hexagonal Sc₁₆Ag₃Sn₄AuO₈ (#187)
functional: ML-DFT (r2SCAN)
transverse sound speed: 3.02 km/s

cubic Hf₆Zr₃FeNi₆ (#200)
functional: ML-DFT (r2SCAN)
transverse sound speed: 2.14 km/s

monoclinic H₈C₈IClO (#11)
functional: ML-r²SCAN+rVV10
transverse sound speed: 1.49 km/s

orthorhombic KIn₃C₂ (#71)
functional: ML-DFT (r2SCAN)
transverse sound speed: 2.19 km/s

tetragonal Li₅AlF (#123)
functional: ML-DFT (r2SCAN)
transverse sound speed: 3.81 km/s

monoclinic SrLaCoO₄ (#8)
functional: ML-r²SCAN+U
transverse sound speed: 3.43 km/s

SrPrCu2Ge2 (P-3m1)
functional: ML-DFT (r2SCAN)
transverse sound speed: 2.56 km/s

rhombohedral MnNi₇O₈ (#160)
functional: ML-DFT (r2SCAN)
transverse sound speed: 3.68 km/s

monoclinic Ca₂Ni₆As₇Pt₆ (#6)
functional: ML-DFT (r2SCAN)
transverse sound speed: 1.86 km/s

tetragonal Ti₂FePdIr₂Al₂ (#115)
functional: ML-DFT (r2SCAN)
transverse sound speed: 2.69 km/s

Yb2H35N13O26 (P21/c)
functional: ML-r²SCAN+rVV10
transverse sound speed: 2.21 km/s

monoclinic C₉H₆ScO₃ (#11)
functional: ML-r²SCAN+rVV10
transverse sound speed: 2.39 km/s

monoclinic Sr₆SnAs₃Se₂ (#12)
functional: ML-r²SCAN+rVV10
transverse sound speed: 2.34 km/s

La4Fe2N (C2/m)
functional: ML-DFT (r2SCAN)
transverse sound speed: 1.63 km/s

rhombohedral ordered Ba₀.₅Ca₀.₅Te (#166)
functional: ML-r²SCAN+rVV10
transverse sound speed: 2.12 km/s

orthorhombic LaNiSi₂ (#63)
functional: ML-DFT (r2SCAN)
transverse sound speed: 3.51 km/s